Machine-learning estimates, not calculations

| Formula | Theory | Work of separation [J/m²] |
|---|---|---|
| Pm-3m ScAl3(110) on P6/mmm YSi2(10-10) | surrogate r2SCAN+rVV10 | 2.32 |